glassy As24Ge16S22Se38 by ML-r2SCAN+rVV10 (remark: a learned potential made the glass) -> ΔEf -0.1 eV atom⁻¹